Estimated by a model fitted to DFT

We ran ML-r2SCAN on Li_C–V_C pair [+1] in SiC (3C) and found that its rate-limiting migration barrier is 4.42 eV.